Estimates for ideal, clean interfaces

Formula  Functional  Interfacial work of separation [J m⁻²]
PtCoO2(0001) (R-3m) grown on tantalum iridium telluride (001) (Pmn21)  surrogate r2SCAN+rVV10  2.64